Ga<sub>2</sub>S<sub>3</sub>(010) with a tetragonal YSi<sub>2</sub>(001) overlayer was studied in ML-r2SCAN+rVV10 with HSE06 band edges (remark: this method failed a lab check), where its Schottky barrier to the conduction band equals 1.34 eV.
K<sub>4</sub>Ti<sub>12</sub>AlGa<sub>3</sub>Bi<sub>16</sub> [P3m1, trigonal] was studied in ML-r2SCAN+rVV10, where its bulk modulus B equals 36.5 GPa.
Within ML-r2SCAN, LiZn<sub>6</sub>GaO<sub>8</sub> [P4/mmm, tetragonal] is found to have an ion-clamped dielectric constant (r²SCAN) of 4.48.
amorphous SiO2/HfO2 with an oxide layer of 50% Ac and 50% Mo was studied in ML-r2SCAN (remark: a learned potential made the glass; this method failed a lab check; the HfO2 is largely crystalline), where its change in threshold voltage equals -0.459 V.
Within ML-r2SCAN+rVV10, the NaAl<sub>5</sub>Ge(112) surface [P4/nmm, tetragonal] is found to have an electron work function of 3.90 eV.
Mg substituting for In in AgInTeSe [Cc, monoclinic] was studied in ML-r2SCAN+rVV10 with HSE06 band edges (remark: further charges may be stable), where its charge-state transition level (0/+1) referenced to the VBM equals 0.01 eV.
Al on the In site in InAl<sub>2</sub>N<sub>3</sub> [Cc, monoclinic] (in the growth regime where the defect forms most readily) was studied in ML-r2SCAN+rVV10 with HSE06 band edges (remark: further charges may be stable), where its energy of defect formation with the Fermi level at the gap centre equals 0.08 eV.
Within ML-r2SCAN with HSE06's shift, (SrO)<sub>0.859</sub>(TiO<sub>2</sub>)<sub>0.094</sub>(Al<sub>2</sub>O<sub>3</sub>)<sub>0.047</sub> glass (remark: a learned potential made the glass; this method failed a lab check) is found to have a predicted Tauc-plot optical bandgap of 4.17 eV.